| formula | method | remark | ΦBn [eV] |
|---|---|---|---|
| AuIn2/AlAs(001) interface | ML-r²SCAN with HSE06 band edges | this method failed a lab check | 1.08 |
| Au2Ga on AlGaSb2(001) | ML-r²SCAN with HSE06 band edges | this method failed a lab check | 0.57 |
| Sc5Si3/Si(111) interface | ML-r²SCAN with HSE06 band edges | this method failed a lab check | 0.21 |
| Zr3Ir/InGaAs2(110) interface | ML-r²SCAN with HSE06 band edges | this method failed a lab check | -0.15 |
| NbB2 on Si(111), with segregated Au | ML-r²SCAN with HSE06 band edges | this method failed a lab check | 0.57 |
| YSb on β-Ga2O3(010) | ML-r²SCAN with HSE06 band edges | this method failed a lab check | 0.20 |
| BePd/Ga2AsP(001) interface | ML-r²SCAN with HSE06 band edges | this method failed a lab check | 1.12 |
| Sc3CoC4/Ga2AsSb(001) interface | ML-r²SCAN with HSE06 band edges | this method failed a lab check | -0.05 |
| Nb3Ga/GaN(0001) interface | ML-r²SCAN with HSE06 band edges | this method failed a lab check | 0.68 |
| ZrB2/c-BN(110) interface | ML-r²SCAN with HSE06 band edges | this method failed a lab check | 3.10 |
| Hf3Si2/BP(001) interface | ML-r²SCAN with HSE06 band edges | this method failed a lab check | 0.93 |
| VNi2Ga/Si(111) interface, with Hf segregated at the interface | ML-r²SCAN with HSE06 band edges | this method failed a lab check | 0.31 |